Neural-network predictions for known or invented materials

Sr2Co3O8 (P-1) by ML-DFT (r2SCAN) -> effective mass of a hole (m*$_h$) 3.8 mₑ
monoclinic CsKZrS$_3$ (C2/c) by ML-DFT (r2SCAN) -> effective mass of a hole (m*$_h$) 1.39 mₑ
NaLi2Rh3O6 (C2/m) by ML-DFT (r2SCAN) -> effective mass of a hole (m*$_h$) 6.2 mₑ
Rb3GaCr2S6 (P1) by ML-DFT (r2SCAN) -> effective mass of a hole (m*$_h$) 8.0 mₑ
tetragonal LiZn$_2$GaS$_4$ (I$\bar{4}$2m) by ML-DFT (r2SCAN) -> effective mass of a hole (m*$_h$) 0.92 mₑ
monoclinic Ag$_6$Se$_2$S (C2/c) by ML-HSE06 with spin-orbit coupling where it matters, averaged at 300 K, over all directions -> average hole effective mass (HSE06) 0.51 mₑ
monoclinic GdNbO$_4$ (gadolinium niobate) (P2/c) by ML-DFT (r2SCAN) -> effective mass of a hole (m*$_h$) 2.34 mₑ
monoclinic BS$_2$ (boron disulfide) (P2$_1$/c) by ML-r2SCAN+rVV10 -> effective mass of a hole (m*$_h$) 2.30 mₑ
tetragonal K(YF$_4$)F (P4/n) by ML-DFT (r2SCAN) -> effective mass of a hole (m*$_h$) 12.2 mₑ
rhombohedral FeZnMnO$_4$ (R3) by ML-DFT (r2SCAN) -> effective mass of a hole (m*$_h$) 2.83 mₑ
Rb3PdF6 (P21/c) by ML-DFT (r2SCAN) -> effective mass of a hole (m*$_h$) 20.1 mₑ
orthorhombic Ga$_2$SnO$_4$ (Ama2) by ML-DFT (r2SCAN) -> effective mass of a hole (m*$_h$) 2.74 mₑ
monoclinic La$_8$Nb$_7$VO$_{32}$ (P2) by ML-r2SCAN+rVV10 -> effective mass of a hole (m*$_h$) 5.8 mₑ
Li2Zr2O5 (P-1) by ML-DFT (r2SCAN) -> effective mass of a hole (m*$_h$) 3.5 mₑ
Ti3S3O8 (C2/m) by ML-r2SCAN+U -> effective mass of a hole (m*$_h$) 2.32 mₑ
monoclinic Ge$_6$H$_4$Cl$_2$ (P2$_1$/c) by ML-r2SCAN+rVV10 -> effective mass of a hole (m*$_h$) 0.57 mₑ
triclinic HoAl$_3$SbTe$_8$ (P1) by ML-HSE06 with spin-orbit coupling where it matters, averaged at 300 K, over all directions -> average hole effective mass (HSE06) 1.45 mₑ
monoclinic PbF$_2$ (lead difluoride) (P2$_1$/c) by ML-r2SCAN+rVV10 -> effective mass of a hole (m*$_h$) 2.69 mₑ
ZnTi(SO4)3 (P312) by ML-DFT (r2SCAN) -> effective mass of a hole (m*$_h$) 8.1 mₑ
triclinic Fe$_2$NiMnO$_6$ (P1) by ML-r2SCAN+U -> effective mass of a hole (m*$_h$) 2.88 mₑ
orthorhombic BaLaSbO$_5$ (P2$_1$2$_1$2$_1$) by ML-DFT (r2SCAN) -> effective mass of a hole (m*$_h$) 6.1 mₑ
triclinic C$_{10}$H$_5$FBr$_2$ (P$\bar{1}$) by ML-r2SCAN+rVV10 -> effective mass of a hole (m*$_h$) 5.0 mₑ
Be2InSbN4 (Pmn21) by ML-DFT (r2SCAN) -> effective mass of a hole (m*$_h$) 1.06 mₑ
monoclinic Na$_2$Mn$_3$NiO$_8$ (C2/m) by ML-r2SCAN+U -> effective mass of a hole (m*$_h$) 4.4 mₑ